Approximate values from a learned model for materials that may not exist:

Within ML-r²SCAN, the (100) surface of Cs2Mo2O7 (cesium molybdenum oxide) (space group C2/c) is found to have an ionization energy of 6.64 eV.